Estimates, from a fitted model

For each compound: ML-estimated index of refraction; ML-estimated Debye temperature θ_D [kelvin]; ML-estimated formation enthalpy [eV per atom]
Gd3TeRhO9 = 2.2, 389, -2.67
K3SbBr6 = 1.8, 133, -1.43
aluminum monoselenide = 2.7, 243, -0.98
strontium calcium fluoride Sr2CaF6 = 1.4, 403, -4.22
Bi2TeCl6O8 = 2.0, 175, -0.76
CoH4CCl3 (P63/mmc) = 1.7, 230, -0.55
Si2P2O = 2.6, 448, -1.02
Cl2LiDyB2O6 = 1.6, 357, -2.39
barium copper palladium oxide BaCu3Pd4O12 = 3.8, 423, -0.86
dysprosium samarium scandium oxide Dy0.15Sm0.85ScO3 = 2.1, 515, -3.90
Gd3In5O12 = 2.0, 414, -2.66
AgAu4O6F (C2) = 2.6, 219, -0.24
NO4ZnCl3 = 1.6, 193, -0.52
sodium zinc bromide Na3ZnBr5 = 1.7, 165, -1.64
Si3Sb8Se9O9 = 2.8, 206, -1.15
BaLi12I2O6 = 1.8, 409, -2.02
NNa4VO3 = 1.8, 422, -1.75
K3AsH14O11 (P21) = 1.5, 328, -1.31
Na4WC3O11 = 1.6, 351, -1.94
Cu0.15Ni0.85As2O6 = 2.0, 551, -1.41
sodium neodymium molybdenum oxide Na2Nd2MoO7 = 2.0, 376, -2.80
Na4MgIn2SiO8 = 1.7, 459, -2.31
Ni2CP2O3 = 2.3, 370, -1.04
SrMgSiO4 = 1.7, 538, -3.34